Surrogate-model predictions

film of MgAg (110) on zinc selenide (110); estimated r²SCAN+rVV10 (remark: this method failed a lab check: work of separation); W_sep 0.94 J/m^2
film of tantalum trisulfide (10-2) on VTc (100); estimated r²SCAN+rVV10; W_sep 3.12 J/m^2